Predictions of a model fitted to DFT:

ML-RPBE run on La2Zn5Si3(210) surface [P4mm, no. 99] finished: E_ads(H) from RPBE = -0.20 eV
ML-HSE06 hybrid DFT run on Li2TlGdCl6 [P21] finished: predicted band gap = 5.22 eV
ML-r2SCAN meta-GGA run on Zn2Au2O3 [P2/c], (011) surface finished: work function φ = 5.45 eV
ML-HSE06 hybrid DFT run on Sr2MgAs2 [Cmc21, no. 36], Ni_Mg center (remark: further charges may be stable) finished: (+/0) level relative to the valence band maximum = 0.05 eV